Estimates for ideal, clean interfaces

Compound & Method & Remark & Work of separation [J/m²] \\
\hline
Fm-3m PtSn2(110) on Fm-3m Ni(111) & ML-r2SCAN+rVV10 & - & 2.81 \\
film of NbSe2(0001) on YB12(111) & ML-r2SCAN+rVV10 & - & 1.13 \\
I4/mmm TiH2(112) on Pm-3m HfIr3(100) & ML-r2SCAN+rVV10 & - & 4.04 \\
film of NbTe2(20-1) on CoPt(001) & ML-r2SCAN+rVV10 & - & 1.67 \\
film of Sc2Se3(001) on AlInP2(112) [zincblende (110)] & ML-r2SCAN+rVV10 & - & 1.17 \\
film of β-W(110) on Cu2O(110) & ML-r2SCAN+rVV10 & this method failed a lab check: work of separation & 4.03 \\
film of TiGa3(001) on Sc2Se3(001) & ML-r2SCAN+rVV10 & this method failed a lab check: work of separation & 1.28 \\
Cmce BaSiN2(010) on P-3m1 MgBe2N2(10-11) & ML-r2SCAN+rVV10 & - & 0.26 \\
Pt(111) on ZrSi(111) (FeB structure) & ML-r2SCAN+rVV10 & this method has passed no lab check, and failed one on pairs that react & 4.56 \\
film of Ru(0001) on SrSn2As2(0001) & ML-r2SCAN+rVV10 & - & 1.98 \\
film of Mo2B(001) on ZrPtGe(100) & ML-r2SCAN+rVV10 & - & 4.04 \\
film of CaMg2Bi2(0001) on LaSeF(0001) & ML-r2SCAN+rVV10 & - & 0.78 \\
film of MnSe(100) on Ca2Ge(001) & ML-r2SCAN+rVV10 & - & 1.1 \\
film of La2O2Te(103) on RbHoS2(10-14) & ML-r2SCAN+rVV10 & - & 1 \\
film of Na(111) on RbHoO2(0001) & ML-r2SCAN+rVV10 & this method failed a lab check: work of separation & 0.24 \\
film of TiSi2(111) (Fddd) on TiRe(111) & ML-r2SCAN+rVV10 & - & 5.51 \\
film of Co2MnSi(110) on ZrOS(100) & ML-r2SCAN+rVV10 & this method failed a lab check: work of separation & 1.92 \\
Y(0001) on top of MoO2(−101) & ML-r2SCAN+rVV10 & this method has passed no lab check, and failed one on pairs that react & 3.74 \\
I4/mcm CoSn2(101) on P63/mmc La(0001) & ML-r2SCAN+rVV10 & - & 2.51 \\
film of La2O2Se(0001) on MoO3(100) & ML-r2SCAN+rVV10 & - & 0.65 \\
film of bcc W(110) on LaZn(100) & ML-r2SCAN+rVV10 & - & 3.7 \\
P4/nmm SrHCl(001) on R-3m Ba3Nb2O8(01-12) & ML-r2SCAN+rVV10 & - & 0.48 \\
film of Hf5Te4(110) on La3TaO7(100) & ML-r2SCAN+rVV10 & this method failed a lab check: work of separation & 1.25 \\
film of hexagonal Co(10-10) on hexagonal GaN(10-10) & ML-r2SCAN+rVV10 & this method failed a lab check: work of separation & 2.17 \\
film of CuTe(001) on SrGa4(112) & ML-r2SCAN+rVV10 & - & 0.62 \\
Cu(001) on Sr-ended SrVO3(001) (cubic perovskite structure) & ML-r2SCAN+rVV10 & this method has passed no lab check, and failed one on pairs that react & 1.01 \\
film of SiC(110) (F-43m) on CdAs2O6(10-10) & ML-r2SCAN+rVV10 & - & 2.99 \\
Ag(001) on top of RuO2(110) & ML-r2SCAN+rVV10 & this method has passed no lab check, and failed one on pairs that react & 1.53 \\
P63/mmc Nd(0001) on P21/m ZrTe3(001) & ML-r2SCAN+rVV10 & - & 1.83 \\
Pb(111) on top of ε-TaN-structured TaN(10−11) & ML-r2SCAN+rVV10 & this method has passed no lab check, and failed one on pairs that react & 1.48 \\
film of CoPt(100) on La4Ti3O12(0001) & ML-r2SCAN+rVV10 & this method failed a lab check: work of separation & 1.39 \\
film of Zr2Si(101) on Hf3AlN(001) & ML-r2SCAN+rVV10 & - & 2.94 \\